Estimates, from a fitted model

Columns: ML-estimated band gap E_g [electron-volts]; ML-estimated atomic volume Ω [Å³]
BiSe2 0.72 27.4
MnSeS 1.67 20.1
Ga2Te2.9Se0.1 1.11 30.8
Ge0.1Si0.9O2 (P42/mnm) 7.82 8.02
AuGa5O4F4 3.00 12.94
Ge0.07Sn0.93S 1.15 24.5
Bi2SnS4 0.78 24.9
BiFe1.5Mg0.0005O2.4995 1.03 13.80
Cd0.99Zn0.01S 2.45 25.0
Tl0.15La2.85Te4 0.82 32.5
Ba2As0.9Sb1.1S5 1.93 27.6
Ti2Co2Sb2O11 2.10 10.88
Zr0.8Hf0.2Br3.23 0.96 31.4
TlLuS2 (R-3m, No. 166) 1.96 24.8
Pr0.15Lu0.85PO4 8.28 11.93
Ca5(FeO3)3F (Pnma, No. 62) 2.33 12.34